| crystal | space group | theory | result |
|---|---|---|---|
| SrYIn | Pnma | ML-HSE06 | electronic permittivity 15.8 |
| InAsS4 | I-4 | ML-HSE06, on the structure from HSEsol | electronic permittivity in HSE06 5.17 |
| TlAsO2 | C2/c | ML-r²SCAN | electronic permittivity by r2SCAN 4.63 |
| Sr4Sb2O9 | P63/m | ML-r²SCAN | electronic permittivity 3.29 |